Calculated results with some random noise added

approximate HSE06 predicts that Ta at the Hf position neighboring Mg at the Hf position in monoclinic HfO2 has an association energy (neutral defects, positive = bound) of 3.4 eV.

approximate HSE06 gives B at the C position neighboring As at the Si position in 4H-SiC an association energy (neutral defects, positive = bound) of 3.91 eV.

approximate HSE06 gives Sc on Hf's site next to Ti on Hf's site in HfZrO4 (space group Pc) (an ordered alloy) a (-2/-1) charge transition level above the VBM of 4.38 eV.

approximate HSE06 gives Li at the Al position neighboring Hf at the Al position in wurtzite AlN a (0/+1) charge transition level above the VBM of 0.21 eV.